# Neural-network predictions for known or invented materials (not calculations)

Compound, Space group, System, Method, Remark, (0/+) defect level above the top of the valence band [eV]
alpha-calcium silicon nitride, -, C dopant on a N site (C_N), ML-r2SCAN with HSE06 band edges, further charges may be stable, 1.0
silicon diselenide, No. 14, Hg dopant on a Si site (Hg_Si), ML-HSE06, further charges may be stable, 0.4
perovskite holmium cobaltite, -, I dopant on an O site (I_O), ML-HSE06, further charges may be stable; 4f levels left out, 2.5
beryllium tin oxide Be₃SnO, No. 221, O-on-Sn antisite (O_Sn), ML-HSE06, further charges may be stable, 0.3
Ca3SiO, Imma, Al on Si's site, ML-DD-RSH-CAM, further charges may be stable, 0.0
lutetium gallium oxide Lu₃GaO₆, No. 121, Zr dopant on a Lu site (Zr_Lu), ML-DD-RSH-CAM, further charges may be stable, 6.2
polar orthorhombic zirconium dioxide, -, Nb dopant on a Zr site (Nb_Zr), ML-r2SCAN with HSE06 band edges, further charges may be stable, 3.8
aluminum vanadium oxide AlV₃O₉, No. 15, Si dopant on an Al site (Si_Al), ML-HSE06, further charges may be stable, 3.0